Properties predicted by machine learning for known or invented materials (not calculations):

- junction between Al₀.₁₂₅Ga₀.₈₇₅As and InAs₀.₀₆₂₅P₀.₉₃₇₅, (001) orientation, at the in-plane lattice constant of AlAs₀.₃₁₂₅Sb₀.₆₈₇₅: ML-HSE06+SOC (remark: this method failed a lab check) E_c(InAs₀.₀₆₂₅P₀.₉₃₇₅) - E_c(Al₀.₁₂₅Ga₀.₈₇₅As) 0.1 eV
- junction between InAs₀.₆₂₅P₀.₃₇₅ and In₀.₆₂₅Al₀.₃₇₅P, (001) orientation, at the in-plane lattice constant of In₀.₂₅Al₀.₇₅As: ML-HSE06+SOC (remark: this method failed a lab check) E_c(In₀.₆₂₅Al₀.₃₇₅P) - E_c(InAs₀.₆₂₅P₀.₃₇₅) 0.8 eV
- In0.6875Ga0.3125Sb/InSb on In0.875Ga0.125Sb(001): ML-HSE06+SOC (remark: this method failed a lab check) E_c(InSb) - E_c(In₀.₆₈₇₅Ga₀.₃₁₂₅Sb) 0.1 eV
- junction between In₀.₅₆₂₅Ga₀.₄₃₇₅As and In₀.₃₁₂₅Ga₀.₆₈₇₅As₀.₉₃₇₅P₀.₀₆₂₅, (001) orientation, at the in-plane lattice constant of In₀.₆₂₅Al₀.₃₇₅As: ML-HSE06+SOC (remark: this method failed a lab check) E_c(In₀.₃₁₂₅Ga₀.₆₈₇₅As₀.₉₃₇₅P₀.₀₆₂₅) - E_c(In₀.₅₆₂₅Ga₀.₄₃₇₅As) 0.1 eV
- junction between InAs and Hg₀.₃₁₂₅Zn₀.₆₈₇₅S₀.₄₃₇₅Te₀.₅₆₂₅, (001) orientation, at the in-plane lattice constant of InAs: ML-HSE06+SOC (remark: this method failed a lab check) E_c(Hg₀.₃₁₂₅Zn₀.₆₈₇₅S₀.₄₃₇₅Te₀.₅₆₂₅) - E_c(InAs) 0.6 eV
- junction between In₀.₁₈₇₅Ga₀.₈₁₂₅As₀.₂₅Sb₀.₇₅ and In₀.₂₅Al₀.₇₅As, (001) orientation, at the in-plane lattice constant of In₀.₆₂₅Al₀.₃₇₅As: ML-HSE06+SOC (remark: this method failed a lab check) E_c(In₀.₂₅Al₀.₇₅As) - E_c(In₀.₁₈₇₅Ga₀.₈₁₂₅As₀.₂₅Sb₀.₇₅) 0.3 eV
- junction between Al₀.₄₃₇₅Ga₀.₅₆₂₅As₀.₃₁₂₅P₀.₆₈₇₅ and In₀.₁₂₅Ga₀.₈₇₅As₀.₄₃₇₅P₀.₅₆₂₅, (001) orientation, at the in-plane lattice constant of GaAs: ML-HSE06+SOC (remark: this method failed a lab check) E_c(In₀.₁₂₅Ga₀.₈₇₅As₀.₄₃₇₅P₀.₅₆₂₅) - E_c(Al₀.₄₃₇₅Ga₀.₅₆₂₅As₀.₃₁₂₅P₀.₆₈₇₅) 0.1 eV
- junction between MgS₀.₃₇₅Se₀.₃₁₂₅Te₀.₃₁₂₅ and In₀.₁₂₅Al₀.₈₇₅As₀.₅Sb₀.₅, (001) orientation, at the in-plane lattice constant of GaSb: ML-HSE06+SOC (remark: this method failed a lab check) E_c(In₀.₁₂₅Al₀.₈₇₅As₀.₅Sb₀.₅) - E_c(MgS₀.₃₇₅Se₀.₃₁₂₅Te₀.₃₁₂₅) -0.1 eV
- In0.875Al0.125P0.3125Sb0.6875/GaAs0.625Sb0.375 on GaSb(001): ML-HSE06+SOC (remark: this method failed a lab check) E_c(GaAs₀.₆₂₅Sb₀.₃₇₅) - E_c(In₀.₈₇₅Al₀.₁₂₅P₀.₃₁₂₅Sb₀.₆₈₇₅) -0.3 eV
- In0.3125Al0.6875As/In0.375Al0.625P on AlP(110): ML-HSE06+SOC (remark: this method failed a lab check) E_c(In₀.₃₇₅Al₀.₆₂₅P) - E_c(In₀.₃₁₂₅Al₀.₆₈₇₅As) 0.1 eV
- junction between In₀.₆₈₇₅Ga₀.₃₁₂₅P and Zn₀.₁₈₇₅Cd₀.₃₁₂₅Mg₀.₅Se, (001) orientation, at the in-plane lattice constant of InP: ML-HSE06+SOC (remark: this method failed a lab check) E_c(Zn₀.₁₈₇₅Cd₀.₃₁₂₅Mg₀.₅Se) - E_c(In₀.₆₈₇₅Ga₀.₃₁₂₅P) 0.2 eV
- junction between ZnSe₀.₆₈₇₅Te₀.₃₁₂₅ and In₀.₁₂₅Al₀.₁₂₅Ga₀.₇₅As₀.₈₇₅Sb₀.₁₂₅, (001) orientation, at the in-plane lattice constant of GaAs: ML-HSE06+SOC (remark: this method failed a lab check) E_c(In₀.₁₂₅Al₀.₁₂₅Ga₀.₇₅As₀.₈₇₅Sb₀.₁₂₅) - E_c(ZnSe₀.₆₈₇₅Te₀.₃₁₂₅) -0.2 eV
- junction between In₀.₁₈₇₅Al₀.₃₁₂₅Ga₀.₅As₀.₃₇₅P₀.₆₂₅ and Al₀.₁₂₅Ga₀.₈₇₅As₀.₉₃₇₅P₀.₀₆₂₅, (001) orientation, at the in-plane lattice constant of AlP: ML-HSE06+SOC (remark: this method failed a lab check) E_c(Al₀.₁₂₅Ga₀.₈₇₅As₀.₉₃₇₅P₀.₀₆₂₅) - E_c(In₀.₁₈₇₅Al₀.₃₁₂₅Ga₀.₅As₀.₃₇₅P₀.₆₂₅) 0.2 eV
- GaAs0.3125Sb0.6875/Al0.375Ga0.625Sb on GaSb(001): ML-HSE06+SOC (remark: this method failed a lab check) E_c(Al₀.₃₇₅Ga₀.₆₂₅Sb) - E_c(GaAs₀.₃₁₂₅Sb₀.₆₈₇₅) 0.7 eV
- junction between In₀.₃₇₅Ga₀.₆₂₅P and AlAs, (001) orientation, at the in-plane lattice constant of InP: ML-HSE06+SOC (remark: this method failed a lab check) E_c(AlAs) - E_c(In₀.₃₇₅Ga₀.₆₂₅P) 0.1 eV
- Ge/Si0.96875Sn0.03125 on GaAs(001): ML-HSE06+SOC (remark: this method failed a lab check) E_c(Si₀.₉₆₈₇₅Sn₀.₀₃₁₂₅) - E_c(Ge) -0.6 eV
- junction between In₀.₂₅Al₀.₇₅N and Al₀.₉₃₇₅Ga₀.₀₆₂₅N, (0001) orientation, at the in-plane lattice constant of Mg₀.₀₆₂₅Zn₀.₉₃₇₅O: ML-HSE06+SOC (remark: this method failed a lab check) E_c(Al₀.₉₃₇₅Ga₀.₀₆₂₅N) - E_c(In₀.₂₅Al₀.₇₅N) 1.1 eV
- In0.125Al0.625Ga0.25N/Mg0.25Cd0.0625Zn0.6875O on GaN(0001): ML-HSE06+SOC (remark: this method failed a lab check) E_c(Mg₀.₂₅Cd₀.₀₆₂₅Zn₀.₆₈₇₅O) - E_c(In₀.₁₂₅Al₀.₆₂₅Ga₀.₂₅N) -0.5 eV
- junction between Hg₀.₀₆₂₅Cd₀.₁₈₇₅Mg₀.₇₅Se and Al₀.₁₂₅Ga₀.₈₇₅As₀.₈₇₅Sb₀.₁₂₅, (001) orientation, at the in-plane lattice constant of GaAs: ML-HSE06+SOC (remark: this method failed a lab check) E_c(Al₀.₁₂₅Ga₀.₈₇₅As₀.₈₇₅Sb₀.₁₂₅) - E_c(Hg₀.₀₆₂₅Cd₀.₁₈₇₅Mg₀.₇₅Se) 0.1 eV
- AlAs0.5P0.5/Al0.1875Ga0.8125P0.875Sb0.125 on GaP(001): ML-HSE06+SOC (remark: this method failed a lab check) E_c(Al₀.₁₈₇₅Ga₀.₈₁₂₅P₀.₈₇₅Sb₀.₁₂₅) - E_c(AlAs₀.₅P₀.₅) 0.4 eV
- junction between In₀.₀₆₂₅Ga₀.₉₃₇₅As₀.₆₂₅Sb₀.₃₇₅ and AlAs₀.₄₃₇₅Sb₀.₅₆₂₅, (001) orientation, at the in-plane lattice constant of GaAs: ML-HSE06+SOC (remark: this method failed a lab check) E_c(AlAs₀.₄₃₇₅Sb₀.₅₆₂₅) - E_c(In₀.₀₆₂₅Ga₀.₉₃₇₅As₀.₆₂₅Sb₀.₃₇₅) -0.1 eV
- junction between AlAs₀.₁₂₅Sb₀.₈₇₅ and Hg₀.₀₆₂₅Zn₀.₉₃₇₅Te, (001) orientation, at the in-plane lattice constant of GaSb: ML-HSE06+SOC (remark: this method failed a lab check) E_c(Hg₀.₀₆₂₅Zn₀.₉₃₇₅Te) - E_c(AlAs₀.₁₂₅Sb₀.₈₇₅) 0.0 eV
- junction between InAs and In₀.₈₇₅Al₀.₁₂₅P, (110) orientation, at the in-plane lattice constant of In₀.₈₇₅Al₀.₁₂₅As: ML-HSE06+SOC (remark: this method failed a lab check) E_c(In₀.₈₇₅Al₀.₁₂₅P) - E_c(InAs) 0.4 eV
- junction between In₀.₆₈₇₅Ga₀.₃₁₂₅As₀.₈₁₂₅P₀.₁₈₇₅ and In₀.₇₅Al₀.₁₈₇₅Ga₀.₀₆₂₅As, (001) orientation, at the in-plane lattice constant of GaSb: ML-HSE06+SOC (remark: this method failed a lab check) E_c(In₀.₇₅Al₀.₁₈₇₅Ga₀.₀₆₂₅As) - E_c(In₀.₆₈₇₅Ga₀.₃₁₂₅As₀.₈₁₂₅P₀.₁₈₇₅) 0.1 eV